Machine-learning estimates, not calculations

When S migration by the vacancy mechanism in Y3Al5O12 (Ia-3d) (garnet, on O's site, paired with a vacancy of O, charge 0) is calculated with surrogate r²SCAN, the migration barrier is 3.6 eV. When Va_{As}-mediated C_{As} diffusion in zinc blende gallium(III) arsenide (#216) (doubly negative) is calculated with ML-predicted r²SCAN, the migration barrier is 2.54 eV. We ran estimated HSE06 on P migration by the interstitial mechanism in GeO2 (P3121) (α-quartz, charge +3) and found that its migration barrier is 1.65 eV. When diffusion of interstitial Ga in bixbyite indium sesquioxide (#206) (triply positive) is calculated with ML-predicted r²SCAN, the migration barrier is 1.02 eV. We ran surrogate r²SCAN on Ni migration by the interstitial mechanism in SiC (F-43m) (3C, charge +2) and found that its migration barrier is 2.77 eV. When diffusion of interstitial C in rutile stannic oxide (#136) (doubly positive) is calculated with ML-r²SCAN, the migration barrier is 1.32 eV. We ran surrogate r²SCAN on diffusion of interstitial Te in θ-aluminium oxide (#12) (net charge +6) and found that its migration barrier is 3.14 eV. When diffusion of interstitial Co in rock salt magnesia (#225) (triply positive) is calculated with ML-HSE06, the migration barrier is 0.92 eV.